Surrogate-model predictions

With surrogate HSE06, we obtain for a C_O substitution next to Nb substituting for Si in sinoite (Si2N2O) a binding energy for E_F pinned at the conduction band's bottom of -0.91 eV.
Calculations on Ba on Si's site next to In on Hf's site in HfSiO4 (space group I41/amd) with ML-predicted HSE06 yield a pair binding energy at total charge -2 of 0.14 eV.
Calculations on a single W atom replacing Y with Ca occupying one Y site as its nearest neighbour in cubic Y2O3 (space group Ia-3) with ML-HSE06 yield a binding energy associated with Ca_Y(-1) + W_Y(-1) → Ca_Y–W_Y(-2) of -0.09 eV.
With ML-HSE06, we obtain for the 1NN complex of a single N interstitial with one H atom in an interstitial position in w-AlN an energy released by the reaction H_i(-1) + N_i(-3) → H_i–N_i(-4) of -0.71 eV.
Calculations on the C_O substitutional defect paired with the Al vacancy at nearest-neighbour distance in α-Al2O3 with ML-estimated HSE06 yield a defect-pair binding energy for C_O(+3) + v_Al(-2) → C_O–v_Al(+1) of 6.03 eV.
Calculations on I on N's site next to Y on Si's site in β-Si3N4 with ML-HSE06 yield a binding energy (positive if they attract) (I_N(+2) + Y_Si(-1) → I_N–Y_Si(+1)) of 1.9 eV.
Calculations on vanadium in an interstitial position neighboring a substitutional N impurity in diamond cubic silicon (space group #227) with ML-predicted HSE06 yield a binding energy for neutral defects (positive means attraction) of 2.32 eV.
With surrogate HSE06, we obtain for Sn on Si's site next to Y on Si's site in α-quartz SiO2 a binding energy (positive if they attract) (Fermi level at the conduction band's bottom) of -0.99 eV.
With ML-hybrid DFT (HSE06), we obtain for a defect pair of As at a substitutional site and vanadium at a substitutional site in cubic diamond (carbon) an E<sub>b</sub> for As<sub>C</sub><sup>×</sup> + vanadium<sub>C</sub>′ -> (As<sub>C</sub>-vanadium<sub>C</sub>)′ (energy released on pairing) of 1.62 eV.
Calculations on Mo on the Hf sublattice with Mo on the Hf sublattice as its nearest neighbour in polar orthorhombic HfO2 with ML-predicted HSE06 yield a complex binding energy for total charge +3 of -0.09 eV.
Calculations on a nearest-neighbor pair of a Fe atom at an interstitial site and a Sn atom occupying a Ge site in germanium with ML-estimated HSE06 yield a binding energy (positive if they attract) (Sn_Ge(0) + Fe_i(0) → Sn_Ge–Fe_i(0)) of 0 eV.
Calculations on substitutional Cl on the N site directly beside substitutional Na on the Ga site in wurtzite GaN (space group P63mc) with estimated HSE06 yield a binding energy with the Fermi level at the conduction band's bottom of 2.21 eV.